Machine-learning estimates, not calculations

According to ML-r²SCAN+rVV10, a film of tetragonal Mn<sub>2</sub>Au (001) on D03 Fe<sub>3</sub>Al (100) has a work of interfacial separation of 4.12 J/m^2.
According to ML-r²SCAN+rVV10, a film of rhombohedral InSe (0001) on cubic KMnF<sub>3</sub> (111) has a work of interfacial separation of 0.24 J/m^2.
At the ML-r²SCAN+rVV10 level, a film of α-MoB (001) on orthorhombic GeAsSe (001) (remark: this method failed a lab check: work of separation) shows a work of interfacial separation of 0.92 J/m^2.
At the ML-r²SCAN+rVV10 level, a film of orthorhombic NiSi (001) on orthorhombic ZnGeN<sub>2</sub> (100) (remark: this method failed a lab check: work of separation) shows a work of interfacial separation of 3.42 J/m^2.